# A fitted model's guesses (not first-principles results)

ML-HSE run on KNaCu2Sb2 in C2/m finished: estimated electronic band gap = 0.00 eV
ML-HSE run on ordered AgI0.2Cl0.8 in R-3m finished: estimated electronic band gap = 1.73 eV
ML-HSE run on Ti2Ni3Ir3 in P4mm finished: estimated electronic band gap = 0.00 eV
ML-HSE run on FeGe16Zr6O44(PO4) in C2 finished: estimated electronic band gap = 4.49 eV
ML-HSE run on Hg2Re9O27 in P-62m finished: estimated electronic band gap = 0.00 eV
ML-GW (G₀W₀@r2SCAN) run on BaH4PtC5NO7 in Cmcm finished: estimated electronic band gap = 3.51 eV
ML-HSE run on Hf3Sc14TiPt3N15 in I4/mmm finished: estimated electronic band gap = 0.00 eV
ML-G0W0 with spin-orbit coupling run on ordered Ga0.75Al0.25Sb in I-42m finished: estimated electronic band gap = 0.97 eV
ML-HSE run on Tl2KTcBr6 in I4/m finished: estimated electronic band gap = 1.97 eV
ML-HSE run on Mg3InO2Al3 in P-62m finished: estimated electronic band gap = 0.00 eV
ML-HSE run on RbSnSbTe3 in P21/m finished: estimated electronic band gap = 1.04 eV
ML-HSE run on Co4Ge3Te5 in Pc finished: estimated electronic band gap = 0.00 eV